## Ba4HfTi3O12 in R3m
ML-r2SCAN results
predicted electronic band gap: 2.96 eV